Within ML-r2SCAN shifted to the HSE06 gap, HoAcS3 [Cmcm] is found to have a photovoltaic efficiency limit of a 0.5 μm film from direct optical transitions of 7.5 %.
Within ML-r2SCAN+rVV10 shifted to the HSE06 gap, C18H12AuKN2O2 [P-1] is found to have a photovoltaic efficiency limit of a 0.5 μm film from direct optical transitions of 2.7 %.
LaHfSbO6 [P-31c] was studied in ML-r2SCAN shifted to the HSE06 gap, where its photovoltaic efficiency limit of a 0.5 μm film from direct optical transitions equals 0.0 %.
Within ML-r2SCAN+U shifted to the HSE06 gap, LiEuNiF6 [P-31c] is found to have a photovoltaic efficiency limit of a 0.5 μm film from direct optical transitions of 1.5 %.
Ti2Pd2AgBi [I-42d] was studied in ML-r2SCAN shifted to the HSE06 gap, where its photovoltaic efficiency limit of a 0.5 μm film from direct optical transitions equals 15.8 %.
Within ML-r2SCAN+rVV10 shifted to the HSE06 gap, Li2SnTe2Se [Cmc2_1] is found to have a photovoltaic efficiency limit of a 0.5 μm film from direct optical transitions of 21.7 %.
Rb3AsSe16 [Fd-3] was studied in ML-r2SCAN+rVV10 shifted to the HSE06 gap, where its photovoltaic efficiency limit of a 0.5 μm film from direct optical transitions equals 23.5 %.
MnNiSeO3F2 [P1] was studied in ML-r2SCAN shifted to the HSE06 gap, where its photovoltaic efficiency limit of a 0.5 μm film from direct optical transitions equals 0.8 %.
ordered SrTa0.5Nb1.5O6 [Cmm2] was studied in ML-r2SCAN shifted to the HSE06 gap, where its photovoltaic efficiency limit of a 0.5 μm film from direct optical transitions equals 0.0 %.
LiAg2AsSe2S [P2_13] was studied in ML-r2SCAN shifted to the HSE06 gap, where its photovoltaic efficiency limit of a 0.5 μm film from direct optical transitions equals 16.5 %.
Within ML-r2SCAN+U shifted to the HSE06 gap, NiSiTaO6 [P-1] is found to have a photovoltaic efficiency limit of a 0.5 μm film from direct optical transitions of 22.7 %.
Within ML-r2SCAN+rVV10 shifted to the HSE06 gap, AgTlTe5 [Cm] is found to have a photovoltaic efficiency limit of a 0.5 μm film from direct optical transitions of 9.6 %.
Within ML-r2SCAN+rVV10 shifted to the HSE06 gap, MgCAsP [Cc] is found to have a photovoltaic efficiency limit of a 0.5 μm film from direct optical transitions of 8.0 %.
Ca4SbNS [Pbam] was studied in ML-r2SCAN+rVV10 shifted to the HSE06 gap, where its photovoltaic efficiency limit of a 0.5 μm film from direct optical transitions equals 20.0 %.
KPd2F5 [Imma] was studied in ML-r2SCAN shifted to the HSE06 gap, where its photovoltaic efficiency limit of a 0.5 μm film from direct optical transitions equals 5.0 %.
Within ML-r2SCAN+U shifted to the HSE06 gap, FrCoF6 [Fmm2] is found to have a photovoltaic efficiency limit of a 0.5 μm film from direct optical transitions of 4.6 %.
Within ML-r2SCAN shifted to the HSE06 gap, SrCd15Be8O24 [P1] is found to have a photovoltaic efficiency limit of a 0.5 μm film from direct optical transitions of 13.2 %.
BaSr2ZrO6 [R-3] was studied in ML-r2SCAN shifted to the HSE06 gap, where its photovoltaic efficiency limit of a 0.5 μm film from direct optical transitions equals 0.1 %.
RbScCr2O8 [Pnma] was studied in ML-r2SCAN shifted to the HSE06 gap, where its photovoltaic efficiency limit of a 0.5 μm film from direct optical transitions equals 0.2 %.
Within ML-r2SCAN+rVV10 shifted to the HSE06 gap, BaOs2F12 [P-1] is found to have a photovoltaic efficiency limit of a 0.5 μm film from direct optical transitions of 0.4 %.
Rb3HgNi2F9 [P-3m1] was studied in ML-r2SCAN+U shifted to the HSE06 gap, where its photovoltaic efficiency limit of a 0.5 μm film from direct optical transitions equals 0.0 %.
MgH2Cl3 [P63/mmc] was studied in ML-r2SCAN+U+rVV10 shifted to the HSE06 gap, where its photovoltaic efficiency limit of a 0.5 μm film from direct optical transitions equals 0.0 %.
CsYBeSe3 [Cmcm] was studied in ML-r2SCAN+rVV10 shifted to the HSE06 gap, where its photovoltaic efficiency limit of a 0.5 μm film from direct optical transitions equals 3.4 %.
LiGaGe2As4 [C2] was studied in ML-r2SCAN+rVV10 shifted to the HSE06 gap, where its photovoltaic efficiency limit of a 0.5 μm film from direct optical transitions equals 24.6 %.